Machine-learning estimates, not calculations

ML-HSE06 run on ordered Hf₀.₅Zr₀.₅O₂ [Pc, no. 7], F_O-Mn_Hf pair, alloy in an ordered configuration (remark: shallow levels aren't counted) finished: (+1/0) charge transition level above the VBM = 1.7 eV